Estimates from a network trained on simulations for possibly hypothetical materials (not first-principles results)

formula, space group, system, functional, remark, result
Sc2Zr3TeO12, P1, temperature: 300, ML-r2SCAN, -, mean lattice thermal conductivity with one isotope of each element at 300 K by the Boltzmann equation in r2SCAN 4.9 W/(m K)
NaYTiO4, "Pbcm, #57", -, ML-r2SCAN, -, shear modulus 55 GPa
TiNbBiO6, "P-1, #2", -, ML-HSE06, -, electronic permittivity 5.46
amorphous Fe57Ni32Hf11, -, -, ML-r2SCAN, a learned potential made the glass; the modulus is about 15% above a fully relaxed glass's, Young's modulus 135 GPa
YAgInSn, "Pmmm, #47", "Sn and Ag on each other's sites, charge: 0", ML-r2SCAN, -, energy to exchange two nearby atoms 0.47 eV
Zn2PdB3, "P6_3/mmc, #194", -, ML-r2SCAN, -, estimated band gap 0.00 eV
melt-quenched amorphous Si-La-O (cation ratio Si:La = 69:31), -, -, ML-r2SCAN+rVV10, a learned potential made the glass, Young's modulus 70 GPa
"P-1 Ca2V2O7(100) on R-3m GeSb2Te4(0001), fit 2", -, -, ML-r2SCAN+rVV10 with HSE06 band edges, -, valence offset (film less substrate) -3.61 eV
MgAl2O4 (001)–Fe (110) interface, -, -, ML-r2SCAN+rVV10 with HSE06 band edges, -, electron barrier 3.01 eV
melt-quenched amorphous Al-Hf-Si-O (cation ratio Al:Hf:Si = 43:38:19), -, -, ML-r2SCAN+rVV10, a learned potential made the glass, formation energy -3.36 eV/atom
AgSbP2S6, "P-1, #2", -, ML-r2SCAN, -, electronic permittivity by r2SCAN 7.54
Ca11Ga2Si10, "C2/m, #12", (001) facet, ML-r2SCAN, -, surface energy 0.81 J/m2
Mn8Ir3Pt2Rh3, "P4/nmm, #129", -, ML-r2SCAN, -, energy of formation -0.49 eV/atom
Cs3NaPb4, "Cmcm, #63", "neutral lead vacancy defect (Vac_Pb), lead-rich environment", ML-r2SCAN, -, defect formation energy 1.23 eV
Mg2TeS, "P3m1, #156", -, ML-r2SCAN+rVV10, -, mean electron mass 0.261 m_e
Y2Ag3Bi2Sb3Se6S6, "I-4, #82", -, ML-r2SCAN and r2SCAN+rVV10, -, electronic permittivity 11.8
amorphous Hf46Si32Sr15Bi7 oxide, -, -, ML-r2SCAN, a learned potential made the glass, static dielectric constant 12.3
Sb2O3, "R-3m, #166", -, ML-LDA, -, bulk modulus 35.1 GPa
Cr4PdPtO16, "Cm, #8", "(010) facet, from the bulk band edges", ML-HSE06, -, ionization energy 9.17 eV
CaMoO4 (001)–Os (0001) interface, -, -, ML-r2SCAN+rVV10 with HSE06 band edges, -, electron barrier 0.90 eV
inverse perovskite Sr3GeO, "Pnma, #62", oxygen-site fluorine (F_O), ML-DD-RSH-CAM, further charges may be stable, transition level above valence band (+1/0) 0.66 eV
ZrH2 (101) [I4/mmm]/TiRu (100) [Pm-3m] junction, -, -, ML-r2SCAN+rVV10, this method failed a lab check, work of separation 3.80 J/m²
BaTi4O6, "P321, #150", "neutral oxygen vacancy defect (Vac_O), oxygen-rich environment", ML-r2SCAN+U+rVV10, -, defect formation energy 6.31 eV
"LaLuO3/Ba0.5Sr0.5Hf0.25Ti0.75O3 heterojunction, coherently strained to (001)-oriented CaHf0.25Sn0.75O3", -, -, an ML model of a dielectric-dependent hybrid+SOC, this method failed a lab check, electron barrier from the first layer into the second -3.38 eV